Surrogate-model predictions

We ran ML-r2SCAN+rVV10 on trigonal BaMg2As2(0001)/cubic AlAs(111)B and found that its work of separation is 1.29 J/m².